Estimates, from a fitted model

Columns: ML-estimated shear modulus [GPa]; ML-estimated atomic volume [Å³]
MnTlCu4 | 37.3 14.2
MgLi3GeAs3 | 26.3 19.9
PtNiFe | 75 12.9
Al2Sm2BaO7 | 99 12.2
BaBrF3 | 13.5 19.5
Y2NbTaO8 | 73 12.3
Tm2AlRh2 | 41.3 19.1
Cu2MnB | 68 10.7
Ni2SiIn | 49.5 13.2
Cu0.45Au0.55 | 34.6 14.7
TaNbScBr3 | 21.3 24
Cd2NbO6Pr | 56 13.4
Ba0.92Ni4Sn7.4Sb4.6 | 42.3 23
Ni2NdB2 | 64 12.8
Ga0.5Ni0.5Co | 64 11.6
Ti0.885Fe0.0022Cr0.1098O0.0018 | 41.1 16.8